In₂Se₂Te (C2/m) by ML-r2SCAN+rVV10 (remark: without LO-TO splitting) => highest phonon wavenumber at q = 0 (without LO–TO splitting) 224 cm^-1
amorphous Ga₀.₉Ta₀.₁O₁.₆/indium arsenide stack by ML-r2SCAN with hybrid band edges (remark: a learned potential made the glass; this method failed a lab check) => conduction band offset (Ga₀.₉Ta₀.₁O₁.₆ relative to InAs) 1.6 eV
a-Ti₀.₇₅Hf₀.₁₃Zr₀.₁₂O₂ by ML-r2SCAN+rVV10 (remark: a learned potential made the glass) => density 4.9 g/cm³
MnGa (101) on gallium fluoride (10-14) by ML-r2SCAN+rVV10 with HSE06 band edges (remark: this method failed a lab check) => ΦBn 1.9 eV
NpPtCsTe₃ (Cmcm) by ML-r2SCAN+rVV10 => formation energy per atom -1.0 eV atom⁻¹
a-Zr₀.₆₃Hf₀.₁₉Ta₀.₁₃Ca₀.₀₅O₂.₀₁₅ by ML-r2SCAN with HSE06's shift (remark: a learned potential made the glass; this method failed a lab check) => predicted optical band gap (Tauc) 5.0 eV
C₄H₁₂F₄Se₂Te (P2₁/c) by ML-r2SCAN+rVV10 => predicted band gap 2.7 eV
MgV₂O₁₀N₂ (Fdd2) by ML-r2SCAN+U (remark: without LO-TO splitting) => highest phonon wavenumber at q = 0 (without LO–TO splitting) 1523 cm^-1